Machine-learning estimates, not calculations

estimated HSE06 hybrid DFT gives a carbon vacancy complexed with a tin substitutional on carbon in beta-silicon carbide an association energy (Fermi level at the conduction band minimum, > 0 is attractive) of 2.36 eV.